Learned estimates of DFT results for known or invented materials (not simulated directly)

ML-r2SCAN+rVV10 with HSE06 band edges run on P3_221 SiO2(01-11) covered by I4_1/amd YSi2(101) (remark: this method failed a lab check) finished: electron barrier = 2.98 eV
ML-r2SCAN+rVV10 run on Cu2NiGeS4 (C2, No. 5) finished: static permittivity = 13.9
ML-r2SCAN+rVV10 run on melt-quenched amorphous La2O3-doped Ta2O5 (6 mol% La2O3) (remark: a learned potential made the glass) finished: formation energy = -3.08 eV/atom
ML-r2SCAN+rVV10 run on Si3Se5 (R-3, No. 148) finished: hole mass = 2.37 m_e
ML-r²SCAN run on TaAl3 on SiGe(001) finished: interface energy = 1.22 J/m²
ML-r²SCAN run on Rb4Re2O9 (rubidium rhenium oxide) (C2, No. 5) finished: mean electron mass = 8.2 m_e
ML-r2SCAN+rVV10 with HSE06 band edges run on monolayer GaSe on a TiN(100) electrode (remark: this method failed a lab check) finished: electron barrier = 0.26 eV
ML-r²SCAN run on Cs3ScF6 (cesium scandium fluoride) (P2_1/c, No. 14) finished: predicted band gap = 7.26 eV
ML-HSE06 run on MgZnBr4 (magnesium zinc bromide) (P2_1/c, No. 14) finished: predicted band gap = 4.84 eV
an ML model of the study of adsorption in HSE06+D4 (starting from r2SCAN's structures) run on (01-1) Ba24Mo7PoO48 surface (P-1, No. 2) finished: adsorption energy of NH3 by HSE06+D4 = -1.17 eV
ML-r2SCAN+rVV10 run on Cu2CdZnTe4 (copper cadmium zinc telluride) (R3m, No. 160) finished: bulk modulus = 55 GPa
ML-r²SCAN run on Li2MoN2 (lithium molybdenum nitride) (P6_3/mmc, No. 194), (0001) slab finished: ionization energy = 2.26 eV